Estimates, from a fitted model

For each compound: ML-estimated polycrystalline bulk modulus [GPa]; ML-estimated Young's modulus [GPa]; ML-estimated melting point T_m [K]; ML-estimated thermal conductivity k [W/(m K)]; ML-estimated enthalpy of formation ΔH_f [eV/at.]
EuCsF4, 39 48 1200 1.9 -3.8
TiCeO4, 190 190 2100 5.4 -3.5
Sn3Mn2K6H16, 21 34 680 1.6 -0.17
Sn9Fe2Eu, 65 90 940 7.1 -0.21
La3Te2P3O16, 90 100 1500 2.2 -2.8
Au5NiO7F3, 76 80 980 3.5 -0.56
Zn7SrO12, 130 120 1400 2.8 -1.5
P2Pt3O8, 52 68 1100 7.9 -1.5
Sn4ScSrN7, 150 220 1800 5.5 -0.49
Pb3Nb2SrO9, 69 100 1400 1.1 -2.3
ZnK2I4, 11 13 690 0.59 -1.3
PdSb2S4, 26 31 850 2.0 -0.35
Ga0.96Al0.04P, 90 130 1600 39 -0.53
Tl2Zn, 40 21 460 33 0.04
P6O5Al7, 100 150 1600 6.2 -1.7
Au0.62Pd0.38Te2, 50 58 930 1.4 -0.14
Y2Bi3SBr3O9, 55 67 1200 1.0 -2.1
Ba2.8Pb1.2Bi3, 32 41 1100 4.1 -0.9
Zn2Li2C2O7, 71 90 1000 1.8 -1.9
Ag3In2Sb3Se9, 38 39 860 0.39 -0.32
CoYN2, 170 210 1900 19 -1.0
KCl0.3F0.7, 27 35 1100 3.9 -2.7
Yb0.06Sc1.94O3, 190 230 2700 11 -4.0
TiC0.88N0.12, 240 470 3100 37 -1.1